Surrogate-model predictions

{"formula": "P6₃/mmc Zn(0001) covered by Fm3̄m NiSi₂(111)", "xc": "ML-estimated r2SCAN+rVV10", "ideal work of separation (W_sep) [J/m2]": 1.5}
{"formula": "Fm-3m Rh(111) on R-3m CuRhO2(11-20)", "xc": "ML-estimated r2SCAN+rVV10", "remark": "this method failed a lab check: work of separation", "ideal work of separation (W_sep) [J/m2]": 2.79}
{"formula": "R3̄m KSmS₂(101̄1) covered by P6₃/mmc Os(101̄1)", "xc": "ML-estimated r2SCAN+rVV10", "remark": "this method failed a lab check: work of separation", "ideal work of separation (W_sep) [J/m2]": 1.46}
{"formula": "P-62m Pd2Si(10-10) on Fm-3m Ir(111)", "xc": "ML-estimated r2SCAN+rVV10", "ideal work of separation (W_sep) [J/m2]": 4.03}
{"formula": "F-43m LiAlSi(110) on F-43m BeTe(110)", "xc": "ML-estimated r2SCAN+rVV10", "ideal work of separation (W_sep) [J/m2]": 1.44}
{"formula": "R3̄c Ga₂O₃(0001) covered by Pm3̄m SrMg(111)", "xc": "ML-estimated r2SCAN+rVV10", "remark": "this method failed a lab check: work of separation", "ideal work of separation (W_sep) [J/m2]": 2.38}
{"formula": "I4/mcm TlInSe₂(211) covered by I4/mmm NbGa₃(001)", "xc": "ML-estimated r2SCAN+rVV10", "remark": "this method failed a lab check: work of separation", "ideal work of separation (W_sep) [J/m2]": 1.09}
{"formula": "Pnma Ru₄Si₃(001) covered by Pm3̄m YPt₃(100)", "xc": "ML-estimated r2SCAN+rVV10", "ideal work of separation (W_sep) [J/m2]": 3.95}
{"formula": "R3̄ MgPdF₆(011̄2) covered by I4/mcm Fe₂B(001)", "xc": "ML-estimated r2SCAN+rVV10", "remark": "this method failed a lab check: work of separation", "ideal work of separation (W_sep) [J/m2]": 3}
{"formula": "I4/mmm Ca₄As₂O(001) covered by P2₁/m ZrTe₃(001)", "xc": "ML-estimated r2SCAN+rVV10", "remark": "this method failed a lab check: work of separation", "ideal work of separation (W_sep) [J/m2]": 0.5}
{"formula": "Fd3̄m PrMg₂(111) covered by Immm Nb₃B₄(001)", "xc": "ML-estimated r2SCAN+rVV10", "ideal work of separation (W_sep) [J/m2]": 2.91}
{"formula": "Ir(001) on W-ended WC(0001) (tungsten carbide structure)", "xc": "ML-estimated r2SCAN+rVV10", "remark": "this method has passed no lab check, and failed one on pairs that react", "separation work [J/m2]": 6.42}
{"formula": "P6₃/mmc K₃P(0001) covered by P3₁21 GeO₂(101̄0)", "xc": "ML-estimated r2SCAN+rVV10", "ideal work of separation (W_sep) [J/m2]": 1.54}
{"formula": "R3m MoS₂(0001) covered by P6₃/mmc Os(101̄0)", "xc": "ML-estimated r2SCAN+rVV10", "remark": "this method failed a lab check: work of separation", "ideal work of separation (W_sep) [J/m2]": 1.54}
{"formula": "P63/mmc Ru(0001) on P4/nmm InBi(001)", "xc": "ML-estimated r2SCAN+rVV10", "ideal work of separation (W_sep) [J/m2]": 2.24}
{"formula": "F4̄3m GaN(110) covered by R3̄m KPrO₂(0001)", "xc": "ML-estimated r2SCAN+rVV10", "ideal work of separation (W_sep) [J/m2]": 0.65}
{"formula": "P3̄m1 SrMg₂Sb₂(0001) covered by P2₁/c HfO₂(101̄)", "xc": "ML-estimated r2SCAN+rVV10", "ideal work of separation (W_sep) [J/m2]": 1}
{"formula": "I4₁/amd WB(001) covered by P4₂/mnm RuO₂(110)", "xc": "ML-estimated r2SCAN+rVV10", "ideal work of separation (W_sep) [J/m2]": 2.25}
{"formula": "P6₃/mmc Ti(101̄0) covered by Pm3̄m HoTl(111)", "xc": "ML-estimated r2SCAN+rVV10", "ideal work of separation (W_sep) [J/m2]": 2.95}
{"formula": "Pnma Pt₃Ge₂(101) covered by P6₃/mcm Sc₅Si₃(0001)", "xc": "ML-estimated r2SCAN+rVV10", "ideal work of separation (W_sep) [J/m2]": 3.67}
{"formula": "I4/mmm Sr₄P₂O(110) covered by Pnma NiGe(011)", "xc": "ML-estimated r2SCAN+rVV10", "remark": "this method failed a lab check: work of separation", "ideal work of separation (W_sep) [J/m2]": 1.05}
{"formula": "P3̄m1 Zr₅Te₆(101̄0) covered by Cmcm NbB(111)", "xc": "ML-estimated r2SCAN+rVV10", "ideal work of separation (W_sep) [J/m2]": 2.47}
{"formula": "I4/mcm V₅Si₃(100) covered by Fm3̄m Au(110)", "xc": "ML-estimated r2SCAN+rVV10", "ideal work of separation (W_sep) [J/m2]": 3.72}
{"formula": "Zn(0001)/CaTiO₃(001) (orthorhombic perovskite structure) interface", "xc": "ML-estimated r2SCAN+rVV10", "remark": "this method failed a lab check: a work of adhesion's change between two substrates", "separation work [J/m2]": 0.63}